Surrogate-model predictions

Calculations on AlGaAs2(100) [P-4m2] [zincblende (110)] deposited on SrSnO3(010) [Pnma] with ML-predicted r²SCAN+rVV10 yield a W_sep of 1.87 J m⁻².

With ML-predicted r²SCAN+rVV10, we obtain for Ag(100) [Fm-3m] deposited on InP(111)A [F-43m] (remark: this method failed a lab check: work of separation) a W_sep of 1.5 J m⁻².

With ML-predicted r²SCAN+rVV10, we obtain for CuAu(101) on HfSi2(101) (C49 structure) (remark: this method has passed no lab check, and failed one on pairs that react) a W_sep of 2.54 J m⁻².

Calculations on KAlF4(001) [P4/mbm] deposited on Sr3BiN(110) [Pm-3m] with ML-predicted r²SCAN+rVV10 yield a W_sep of 0.54 J m⁻².

Calculations on Al(111) on Y2SiO5(−111) (X2 oxyorthosilicate structure) with ML-predicted r²SCAN+rVV10 (remark: this method failed a lab check: a work of adhesion's change between two substrates) yield a W_sep of 1.15 J m⁻².

Calculations on CuTe(001) [Pmmn] deposited on GaSb(100) [F-43m] with ML-predicted r²SCAN+rVV10 (remark: this method failed a lab check: work of separation) yield a W_sep of 0.28 J m⁻².

With ML-predicted r²SCAN+rVV10, we obtain for CoGe(001) [C2/m] deposited on SrCN2(01-12) [R-3m] (remark: this method failed a lab check: work of separation) a W_sep of 1.22 J m⁻².

With ML-predicted r²SCAN+rVV10, we obtain for Rh(111) on B-ended NbB2(0001) (aluminium diboride structure) (remark: this method has passed no lab check, and failed one on pairs that react) a W_sep of 5 J m⁻².

Calculations on NiAs(10-10) [P63/mmc] deposited on Ir(111) [Fm-3m] with ML-predicted r²SCAN+rVV10 yield a W_sep of 2.88 J m⁻².

With ML-predicted r²SCAN+rVV10, we obtain for Fm-3m La(110) on Cmcm FeAl6(100) a W_sep of 2.61 J m⁻².

Calculations on Co2MnSn(100) [Fm-3m] deposited on Tm(0001) [P63/mmc] with ML-predicted r²SCAN+rVV10 yield a W_sep of 4.29 J m⁻².

With ML-predicted r²SCAN+rVV10, we obtain for MoGe2(001) [Pnma] deposited on ZrO2(11-1) [P21/c] (remark: this method failed a lab check: work of separation) a W_sep of 1.55 J m⁻².